HgK2Se4Si [P1] by ML-r2SCANh -> predicted smallest direct gap 2.9 eV
NdAuBr4 [I41/amd] by ML-hybrid DFT (HSE06) (remark: 4f levels left out) -> predicted smallest direct gap 3.0 eV
LiYGe2Se4 [Cm] by ML-hybrid DFT (HSE06) -> predicted smallest direct gap 1.4 eV
MgNbV2BO8 [R-3] by ML-r2SCAN+U -> predicted smallest direct gap 1.2 eV
NO4V [Cmmm] by ML-r2SCAN+U -> predicted smallest direct gap 0.7 eV
O3S [P21/m] by ML-hybrid DFT (HSE06) -> predicted smallest direct gap 7.5 eV
O8ScTlV2 [C2/m] by ML-DFT (r2SCAN) -> predicted smallest direct gap 2.8 eV
Bi2CaS4 [I-4m2] by ML-r2SCAN+rVV10 -> predicted smallest direct gap 1.4 eV
GePbS2Sr6 [Pmc21] by ML-DFT (r2SCAN) -> predicted smallest direct gap 0.5 eV
MnPRb [P4/nmm] by ML-hybrid DFT (HSE06) -> predicted smallest direct gap 1.9 eV
SrSc2GeSiO8 [P-1] by ML-DFT (r2SCAN) -> predicted smallest direct gap 4.9 eV
F5HgRb2 [C2/c] by ML-hybrid DFT (HSE06) -> predicted smallest direct gap 1.7 eV
C9H19B10N [P-1] by ML-hybrid DFT (HSE06) -> predicted smallest direct gap 4.8 eV
HfAs2O7 [P21/c] by ML-hybrid DFT (HSE06) -> predicted smallest direct gap 6.3 eV
AlSSbSe3 [C2/m] by ML-r2SCAN+rVV10 -> predicted smallest direct gap 0.8 eV
Ba2Ga4Se7Si2Te5 [P3221] by ML-hybrid DFT (HSE06) -> predicted smallest direct gap 2.3 eV
Al2BaSSe3 [Cccm] by ML-DFT (r2SCAN) -> predicted smallest direct gap 3.7 eV
CdKPrS4Zn [P3m1] by ML-DFT (r2SCAN) (remark: 4f levels left out) -> predicted smallest direct gap 2.3 eV
Li18Bi5RhSe18 [P1] by ML-HSEsol -> predicted smallest direct gap 1.7 eV
CH4VMnP2O8(OH) [P21/c] by ML-hybrid DFT (HSE06) -> predicted smallest direct gap 3.7 eV
NaP2Pa [R-3m] by ML-hybrid DFT (HSE06) -> predicted smallest direct gap 2.1 eV
ClH14I5O13 [P-1] by ML-hybrid DFT (HSE06) -> predicted smallest direct gap 3.7 eV
Cl10ORe2Tl3 [I4/mmm] by ML-r2SCAN+rVV10 -> predicted smallest direct gap 0.6 eV
Ba6HgP2Te2 [P1] by ML-DFT (r2SCAN) -> predicted smallest direct gap 0.8 eV
NaCaAlH6 [F-43m] by ML-hybrid DFT (HSE06) -> predicted smallest direct gap 4.1 eV
PaMnH6 [R-3m] by ML-DFT (r2SCAN) -> predicted smallest direct gap 0.8 eV
Cd4SSe2Te [I-42m] by ML-r2SCAN+rVV10 -> predicted smallest direct gap 1.1 eV
Dy3LaO6 [P21/m] by ML-DFT (r2SCAN) (remark: 4f levels left out) -> predicted smallest direct gap 3.6 eV
Rb2BiPO6 [Fm-3m] by ML-hybrid DFT (HSE06) -> predicted smallest direct gap 1.2 eV
As2O8Zn3 [C2] by ML-hybrid DFT (HSE06) -> predicted smallest direct gap 4.4 eV
Ge3SeTe2 [Im-3] by ML-hybrid DFT (HSE06) -> predicted smallest direct gap 0.6 eV
CoO6Y3 [Ia-3] by ML-DFT (r2SCAN) -> predicted smallest direct gap 1.6 eV